a-TaO$_{1.82}$N$_{0.45}$ on MoS$_{2}$ monolayer | ML-r2SCAN with hybrid band edges (remark: a learned potential made the glass; this method failed a lab check) | electron barrier: 0.8 eV
a-Co$_{0.6}$Zr$_{0.4}$O$_{1.7}$ on InGaAs$_{2}$ | ML-r2SCAN with hybrid band edges (remark: a learned potential made the glass; this method failed a lab check) | electron barrier: 1.9 eV
a-Ti$_{0.8}$B$_{0.2}$O$_{1.9}$ on GaN | ML-r2SCAN with hybrid band edges (remark: a learned potential made the glass; this method failed a lab check) | electron barrier: 0.8 eV
a-Ca$_{0.8}$Nb$_{0.2}$O$_{1.11}$N$_{0.12}$ on GaN | ML-r2SCAN with hybrid band edges (remark: a learned potential made the glass; this method failed a lab check) | electron barrier: 1.2 eV
a-Ta$_{0.6}$Ba$_{0.4}$O$_{1.9}$ on Si | ML-r2SCAN with hybrid band edges (remark: a learned potential made the glass; this method failed a lab check) | electron barrier: 1.3 eV
amorphous Ti0.6Sr0.4O1.6 on GaN | ML-r2SCAN with hybrid band edges (remark: a learned potential made the glass; this method failed a lab check) | electron barrier: 1.5 eV
a-Hf$_{0.5}$P$_{0.5}$O$_{1.93}$N$_{0.21}$ on GaN | ML-r2SCAN with hybrid band edges (remark: a learned potential made the glass; this method failed a lab check) | electron barrier: 3.1 eV
amorphous Ta0.9Ga0.1O2.4 on monolayer WS2 | ML-r2SCAN with hybrid band edges (remark: a learned potential made the glass; this method failed a lab check) | electron barrier: 0.7 eV
a-Mn$_{0.9}$Si$_{0.1}$O$_{1.1}$ on GaN | ML-r2SCAN with hybrid band edges (remark: a learned potential made the glass; this method failed a lab check) | electron barrier: 1.0 eV
a-Si$_{0.7}$Ge$_{0.3}$O$_{2}$ on 4H-SiC | ML-r2SCAN with hybrid band edges (remark: a learned potential made the glass; this method failed a lab check) | electron barrier: 1.9 eV
a-Ba$_{0.7}$Mg$_{0.3}$O on GaN | ML-r2SCAN with hybrid band edges (remark: a learned potential made the glass; this method failed a lab check) | electron barrier: 1.1 eV
a-Al$_{0.8}$Ga$_{0.2}$O$_{1.29}$N$_{0.14}$ on Si | ML-r2SCAN with hybrid band edges (remark: a learned potential made the glass; this method failed a lab check) | electron barrier: 0.8 eV
a-B$_{0.7}$Al$_{0.3}$O$_{1.5}$ on SiGe$_{3}$ | ML-r2SCAN with hybrid band edges (remark: a learned potential made the glass; this method failed a lab check) | electron barrier: 4.0 eV
a-Zr$_{0.9}$Y$_{0.1}$O$_{1.95}$ on 4H-SiC | ML-r2SCAN with hybrid band edges (remark: a learned potential made the glass; this method failed a lab check) | electron barrier: 0.3 eV
a-Ca$_{0.7}$Ti$_{0.3}$O$_{1.3}$ on Si | ML-r2SCAN with hybrid band edges (remark: a learned potential made the glass; this method failed a lab check) | electron barrier: 1.3 eV
amorphous Ba2Nb2O7 on GaN | ML-r2SCAN with hybrid band edges (remark: a learned potential made the glass; this method failed a lab check) | electron barrier: 1.6 eV
a-Si$_{0.6}$Zr$_{0.4}$S$_{2}$ on In$_{2}$AsP | ML-r2SCAN with hybrid band edges (remark: a learned potential made the glass; this method failed a lab check) | electron barrier: 2.2 eV
amorphous Pr0.6Si0.4O1.46N0.16 on GaN | ML-r2SCAN with hybrid band edges (remark: a learned potential made the glass; this method failed a lab check; 4f levels left out) | electron barrier: 2.2 eV
a-Ho$_{0.5}$Si$_{0.5}$O$_{0.39}$N$_{0.91}$ on GaN | ML-r2SCAN with hybrid band edges (remark: a learned potential made the glass; this method failed a lab check; 4f levels left out) | electron barrier: 1.4 eV
a-Zr$_{0.9}$Cd$_{0.1}$O$_{1.9}$ on InAlAs$_{2}$ | ML-r2SCAN with hybrid band edges (remark: a learned potential made the glass; this method failed a lab check) | electron barrier: 1.3 eV
a-La$_{0.7}$Ta$_{0.3}$O$_{1.8}$ on WS$_{2}$ monolayer | ML-r2SCAN with hybrid band edges (remark: a learned potential made the glass; this method failed a lab check) | electron barrier: 3.1 eV
a-Si$_{0.9}$Lu$_{0.1}$O$_{1.95}$ on Si | ML-r2SCAN with hybrid band edges (remark: a learned potential made the glass; this method failed a lab check) | electron barrier: 2.8 eV
a-Si$_{0.7}$Ge$_{0.3}$O$_{2}$ on GaN | ML-r2SCAN with hybrid band edges (remark: a learned potential made the glass; this method failed a lab check) | electron barrier: 2.7 eV
amorphous Ta0.8Si0.2O2.4 on Si | ML-r2SCAN with hybrid band edges (remark: a learned potential made the glass; this method failed a lab check) | electron barrier: 0.7 eV